Surrogate-model predictions

Task: estimate the estimated r2SCAN+rVV10 result for a Ti3AlN (110)/MnSb (10-10) junction.
Answer: W_sep 3.14 J/m2

Q: What does estimated r2SCAN+rVV10 give for a TaAs2 (10-1)/Al (100) junction?
A: The W_sep is 1.48 J/m2.

Task: estimate the estimated r2SCAN+rVV10 result for an Ag (111)/Cu2CdSnTe4 (101) junction (remark: this method failed a lab check: work of separation).
Answer: W_sep 1.24 J/m2

Q: What does estimated r2SCAN+rVV10 give for Im-3m Na(110) on Pm-3m NbO(100)?
A: The W_sep is 1.12 J/m2.

Q: What does estimated r2SCAN+rVV10 give for Fm-3m Pb(111) on Pnma SrRuO3(010)?
A: The W_sep is 1.55 J/m2.

Q: What does estimated r2SCAN+rVV10 give for a Tc (0001)/Mo3Ga (110) junction?
A: The W_sep is 5.18 J/m2.

Task: estimate the estimated r2SCAN+rVV10 result for a Pt2Si (100)/RuAl (100) junction.
Answer: W_sep 4.11 J/m2

Task: estimate the estimated r2SCAN+rVV10 result for a TiN (100)/TaNi2 (001) junction.
Answer: W_sep 3.95 J/m2

Task: estimate the estimated r2SCAN+rVV10 result for a HfSi2 (010)/TiH2 (101) junction.
Answer: W_sep 2.66 J/m2

Task: estimate the estimated r2SCAN+rVV10 result for Fe(110) on KCl(001) (rock salt structure) (remark: this method failed a lab check: a work of adhesion's change between two substrates).
Answer: W_sep 0.44 J/m2

Q: What does estimated r2SCAN+rVV10 give for a LaMg (110)/B6O (01-12) junction (remark: this method failed a lab check: work of separation)?
A: The W_sep is 3.44 J/m2.

Task: estimate the estimated r2SCAN+rVV10 result for a Rb2SnCl6 (111)/hexagonal MoTe2 (0001) junction.
Answer: W_sep 0.25 J/m2

Q: What does estimated r2SCAN+rVV10 give for a Zr3Al3C5 (0001)/HfN (100) junction?
A: The W_sep is 1.86 J/m2.

Q: What does estimated r2SCAN+rVV10 give for a LaBr3 (11-20)/AlP (110) junction?
A: The W_sep is 0.44 J/m2.

Task: estimate the estimated r2SCAN+rVV10 result for a CoSn2 (101)/Ge (100) junction (remark: this method failed a lab check: work of separation).
Answer: W_sep 1.37 J/m2

Task: estimate the estimated r2SCAN+rVV10 result for a Pt (111)/TaP (101) junction.
Answer: W_sep 4.45 J/m2

Q: What does estimated r2SCAN+rVV10 give for a Mo (110)/SiS2 (010) junction (remark: this method failed a lab check: work of separation)?
A: The W_sep is 1.87 J/m2.

Q: What does estimated r2SCAN+rVV10 give for a Cu3Sn (001)/trigonal La2O3 (0001) junction (remark: this method failed a lab check: work of separation)?
A: The W_sep is 0.61 J/m2.

Task: estimate the estimated r2SCAN+rVV10 result for a Mo (110)/Pt2Si (101) junction.
Answer: W_sep 3.85 J/m2

Task: estimate the estimated r2SCAN+rVV10 result for R-3m PdCoO2(0001) on R-3m Sr2NI(10-14) (remark: this method failed a lab check: work of separation).
Answer: W_sep 1.96 J/m2

Task: estimate the estimated r2SCAN+rVV10 result for a Hf (0001)/SrGa4O7 (100) junction (remark: this method failed a lab check: work of separation).
Answer: W_sep 3.51 J/m2

Q: What does estimated r2SCAN+rVV10 give for Cd(0001) on W-ended W2B(001) (CuAl2 structure) (remark: this method has passed no lab check, and failed one on pairs that react)?
A: The W_sep is 2.62 J/m2.

Task: estimate the estimated r2SCAN+rVV10 result for a SrTl (110)/YbPd (111) junction.
Answer: W_sep 1.89 J/m2

Task: estimate the estimated r2SCAN+rVV10 result for a Ni3N (0001)/SrAgP (10-10) junction (remark: this method failed a lab check: work of separation).
Answer: W_sep 2.01 J/m2